Wherever a method is named below, the value is a machine-learned estimate of what it would give, not a calculation or measurement. Some random noise has been added.

For a single Ta interstitial where Mo3Si (A15) meets Si(111) (remark: an idealized interface), surrogate r2SCAN gives the segregation energy (best interface site versus semiconductor bulk, negative values favour pile-up) as -2.09 eV.
Property: interface segregation energy (lowest-energy interface site minus semiconductor bulk site); system: interstitial Mn at the Ge(001) face beneath a layer of LaSi (remark: an idealized interface); surrogate r2SCAN value: about -2.4 eV.
Our surrogate r2SCAN estimate of the segregation energy (negative when the best interface site is more stable than a site inside the semiconductor) for an extra Hf atom between lattice sites at the buried interface of Be5Au-covered Si(001) (remark: an idealized interface) is about -2.8 eV.
What does surrogate r2SCAN give for the interface segregation energy of an interstitial Zr atom located at the Si(001)/Ti3Cu4 boundary (remark: an idealized interface)? -2.1 eV.
Question: For the HfC/Ge(111) heterointerface hosting a single Ta interstitial (remark: an idealized interface), what is the dopant segregation energy (positive if the dopant prefers the semiconductor interior to every interface site) in surrogate r2SCAN? Answer: about -3.3 eV.
The surrogate r2SCAN result for the dopant segregation energy (best interface site relative to the semiconductor interior, negative if the interface is preferred) of substitutional C on the Si site where TaSn2 (relaxed from COD 1527604) meets SiGe(001) (remark: an idealized interface) is -0.39 eV.
In the surrogate r2SCAN description of one Cr atom in an interstitial position at the Ge(111) face beneath a layer of MoAl5 (relaxed from COD 1522874) (remark: an idealized interface), the interface segregation energy is about -2.95 eV.
Surrogate r2SCAN puts the interfacial segregation energy for a substitutional B atom at the boundary between Si(001) and a film of V3Ge (remark: an idealized interface) at -1.7 eV.
The predicted interfacial segregation energy (energy at the preferred interface site, taking the semiconductor interior as zero) for Ga on the Si sublattice at the Si(001) face beneath a layer of Pt2Sn3 (relaxed from COD 1522860) (remark: an idealized interface), using surrogate r2SCAN, is -1.0 eV.
Q: What is the surrogate r2SCAN interfacial segregation energy for an extra Ta atom between lattice sites at the interface between Ir2Si (Co2Si type) and Ge(110) (remark: an idealized interface)? A: -3.5 eV.
Turning to the Mg_Si substitutional defect at the Si(110) face beneath a layer of HfGe (FeB type) (remark: an idealized interface), the surrogate r2SCAN dopant segregation energy (best interface site relative to the semiconductor interior, negative if the interface is preferred) amounts to about -3.83 eV.
Surrogate r2SCAN interface segregation energy (lowest-energy interface site minus semiconductor bulk site) for an interface between Cr3Si (A15) and SiGe(001) containing S occupying one Si site (remark: an idealized interface): -2.18 eV.
For an interstitial Ag atom located at the Si(001)/ScGe boundary (remark: an idealized interface), the interface segregation energy (referenced to the dopant inside the semiconductor, negative if the best interface site attracts it) expected from surrogate r2SCAN is -1.9 eV.
Note that the surrogate r2SCAN segregation energy (negative when the best interface site is more stable than a site inside the semiconductor) for an interstitial W atom at the interface of Ge(001) with an overlayer of amorphous Tm0.9Zn0.1O1.45 (remark: an idealized interface; a learned potential made the glass) is about -7.9 eV.
